crystal, theory, remark, result
interface of SrSnO3 with Ba0.5Sr0.5Zr0.75Sn0.25O3 on KNbO3(001), an ML model of a dielectric-dependent hybrid with spin–orbit coupling, this method failed a lab check, valence band offset Ev(SrSnO3) − Ev(Ba0.5Sr0.5Zr0.75Sn0.25O3) -0.2 eV
interface of β-(AlxGa1−x)2O3 (x = 0.375) with β-Al0.75In0.5Ga0.75O3 on β-AlGaO3(−201), an ML model of a dielectric-dependent hybrid with spin–orbit coupling, this method failed a lab check, valence band offset Ev(β-Al0.75Ga1.25O3) − Ev(β-Al0.75In0.5Ga0.75O3) -0.5 eV
interface of SrHfxSn1−xO3 (x = 0.5) with KTaO3 on LaInO3(001), an ML model of a dielectric-dependent hybrid with spin–orbit coupling, this method failed a lab check, valence band offset Ev(SrHf0.5Sn0.5O3) − Ev(KTaO3) -0.6 eV
interface of KxNa1−xSbO3 (x = 0.5) with AgTaO3 on NdGaO3(001), an ML model of a dielectric-dependent hybrid with spin–orbit coupling, this method failed a lab check, valence band offset Ev(K0.5Na0.5SbO3) − Ev(AgTaO3) -1.4 eV
KNbO3/PbHf0.5Ti0.5O3 on YInO3(001), an ML model of a dielectric-dependent hybrid with spin–orbit coupling, this method failed a lab check, valence band offset Ev(KNbO3) − Ev(PbHf0.5Ti0.5O3) -0.8 eV
interface of β-Al1.25In0.5Ga0.25O3 with β-AlInxGa1−xO3 (x = 0.5) on β-Ga2O3(001), an ML model of a dielectric-dependent hybrid with spin–orbit coupling, this method failed a lab check, valence band offset Ev(β-Al1.25In0.5Ga0.25O3) − Ev(β-AlIn0.5Ga0.5O3) -0.2 eV
LaAl0.5Sc0.5O3/LaAl0.75Sc0.25O3 on Ba0.5Pb0.5Zr0.5Ge0.5O3(001), an ML model of a dielectric-dependent hybrid with spin–orbit coupling, this method failed a lab check, valence band offset Ev(LaAl0.5Sc0.5O3) − Ev(LaAl0.75Sc0.25O3) -0.1 eV
interface of β-(InxGa1−x)2O3 (x = 0.25) with β-(AlxIn1−x)2O3 (x = 0.75) on β-Al1.5In0.25Ga0.25O3(001), an ML model of a dielectric-dependent hybrid with spin–orbit coupling, this method failed a lab check, valence band offset Ev(β-In0.5Ga1.5O3) − Ev(β-Al1.5In0.5O3) 0.4 eV
LaGaO3/K0.5Ag0.5SbO3 on PbSn0.75Ti0.25O3(001), an ML model of a dielectric-dependent hybrid with spin–orbit coupling, this method failed a lab check, valence band offset Ev(LaGaO3) − Ev(K0.5Ag0.5SbO3) -0.5 eV
interface of β-(AlxGa1−x)2O3 (x = 0.625) with β-Al1.5In0.25Ga0.25O3 on β-In0.25Ga1.75O3(001), an ML model of a dielectric-dependent hybrid with spin–orbit coupling, this method failed a lab check, valence band offset Ev(β-Al1.25Ga0.75O3) − Ev(β-Al1.5In0.25Ga0.25O3) 0.1 eV
interface of β-AlGaO3 with β-AlInxGa1−xO3 (x = 0.25) on β-Ga2O3(010), an ML model of a dielectric-dependent hybrid with spin–orbit coupling, this method failed a lab check, valence band offset Ev(β-AlGaO3) − Ev(β-AlIn0.25Ga0.75O3) 0.1 eV
interface of KNbO3 with SrZrxHf1−xO3 (x = 0.5) on SrHfO3(001), an ML model of a dielectric-dependent hybrid with spin–orbit coupling, this method failed a lab check, valence band offset Ev(KNbO3) − Ev(SrZr0.5Hf0.5O3) 0.7 eV